Machine-learning estimates, not calculations

V2GaC(0001) on Ca2GeO4(010)
functional: ML-r²SCAN+rVV10
remark: this method failed a lab check: work of separation
ideal work of separation: 1.49 J m-2

ZrSiSe(001) on SnO2(100)
functional: ML-r²SCAN+rVV10
remark: this method failed a lab check: work of separation
ideal work of separation: 0.31 J m-2

Pt(110) on Si(100)
functional: ML-r²SCAN+rVV10
remark: this method failed a lab check: work of separation
ideal work of separation: 4.69 J m-2

tetragonal MoO2(100) on Y2C(0001)
functional: ML-r²SCAN+rVV10
ideal work of separation: 3.25 J m-2

Ti5Te4(110) on FePt(001)
functional: ML-r²SCAN+rVV10
ideal work of separation: 2.18 J m-2

TiSi2(001) [Cmcm] on Ni3C(10-14)
functional: ML-r²SCAN+rVV10
ideal work of separation: 4.1 J m-2

Mo3Te4(10-11) on Na(110)
functional: ML-r²SCAN+rVV10
ideal work of separation: 1.27 J m-2

Rh(001) on V2O5(001) (shcherbinaite structure)
functional: ML-r²SCAN+rVV10
remark: this method failed a lab check: a work of adhesion's change between two substrates
ideal work of separation: 1.23 J m-2